Estimates for ideal, clean interfaces

| crystal | functional | remark | interfacial work of separation [J/m^2] |
|---|---|---|---|
| trigonal Ti<sub>2</sub>O(0001) on a rhombohedral InSe(0001) substrate | ML-r2SCAN+rVV10 | this method failed a lab check: work of separation | 2.34 |
| interface between La(001) and scheelite-structured BaWO<sub>4</sub>(001) | ML-r2SCAN+rVV10 | this method failed a lab check: a work of adhesion's change between two substrates | 0.86 |
| CrB-type NiB(010) on an orthorhombic FeB(110) substrate | ML-r2SCAN+rVV10 | - | 2.9 |
| tetragonal ZnF<sub>2</sub>(100) on an orthorhombic Ag<sub>2</sub>GeO<sub>3</sub>(010) substrate | ML-r2SCAN+rVV10 | - | 1.11 |
| interface between Ca(001) and Y-terminated aluminium diboride-structured YB<sub>2</sub>(11−21) | ML-r2SCAN+rVV10 | this method has passed no lab check, and failed one on pairs that react | 1.25 |
| chalcopyrite ZnSnSb<sub>2</sub>(110) on a hexagonal BN(0001) substrate | ML-r2SCAN+rVV10 | - | 0.26 |
| TiSi<sub>2</sub>(010) (Fddd) on a Mn5Si3-type Y<sub>5</sub>Si<sub>3</sub>(10-10) substrate | ML-r2SCAN+rVV10 | - | 2.55 |
| tetragonal TiAl(110) on a cubic VN(100) substrate | ML-r2SCAN+rVV10 | - | 3.32 |
| interface between Pt<sub>3</sub>Sn(111) and SiC(110) (zinc blende type) | ML-r2SCAN+rVV10 | this method failed its lab check | 3.28 |
| Pnnm FeSe2(001) on Fm-3m Li2O(111) | ML-r2SCAN+rVV10 | - | 0.4 |
| face-centered cubic Ni(111) on an orthorhombic Nb<sub>5</sub>B<sub>6</sub>(010) substrate | ML-r2SCAN+rVV10 | - | 4.69 |
| tetragonal CoSn<sub>2</sub>(100) on a tetragonal ZnCN<sub>2</sub>(110) substrate | ML-r2SCAN+rVV10 | this method failed a lab check: work of separation | 0.51 |
| NaCl-type ThGe(100) on a skutterudite IrAs<sub>3</sub>(100) substrate | ML-r2SCAN+rVV10 | this method failed a lab check: work of separation | 1.93 |
| hexagonal LiPd(10-10) on a monoclinic Pb<sub>2</sub>O<sub>3</sub>(10-1) substrate | ML-r2SCAN+rVV10 | this method failed a lab check: work of separation | 2.21 |
| Ag(001) on SnO2-ended BaSnO3(001) (cubic perovskite structure) | ML-r2SCAN+rVV10 | this method failed a lab check: a work of adhesion's change between two substrates | 1.28 |
| Ta(110) on BN(110) (zinc blende structure) | ML-r2SCAN+rVV10 | this method failed its lab check | 3 |
| I4/mcm Zr2Ni(110) on Fm-3m ScS(100) | ML-r2SCAN+rVV10 | - | 1.92 |
| Sb(0001) on NaF(001) (rock salt structure) | ML-r2SCAN+rVV10 | this method failed a lab check: a work of adhesion's change between two substrates | 0.19 |
| Pm-3m TiRe(100) on Pnma IrSi(010) | ML-r2SCAN+rVV10 | - | 4.55 |
| hexagonal Hf(0001) on a trigonal Ni<sub>2</sub>In<sub>3</sub>(01-11) substrate | ML-r2SCAN+rVV10 | - | 3.07 |
| cubic CeO<sub>2</sub>(110) on a cubic C(111) substrate | ML-r2SCAN+rVV10 | - | 1.45 |
| orthorhombic IrSi(101) on a hexagonal PtSn(10-10) substrate | ML-r2SCAN+rVV10 | - | 2.17 |
| rhombohedral KNdTe<sub>2</sub>(10-14) on a cubic ZnS(110) substrate | ML-r2SCAN+rVV10 | - | 0.36 |
| cubic SrMg(111) on an orthorhombic Ca<sub>2</sub>SnO<sub>4</sub>(010) substrate | ML-r2SCAN+rVV10 | this method failed a lab check: work of separation | 2.57 |